# Machine-learning estimates for possibly hypothetical materials

Task: estimate the ML-r2SCAN with HSE06's shift result for a-Sb$_{46}$Te$_{8}$Se$_{41}$S$_{5}$ (at.%) (remark: a learned potential made the glass; this method failed a lab check).
Answer: estimated Tauc bandgap E$_{g}$ 0.98 eV

Q: What does ML-r2SCAN give for the (201) surface of Ti2CuAl5 [Pbam]?
A: The E$_{vac}$ − E$_{F}$ is 4.46 eV.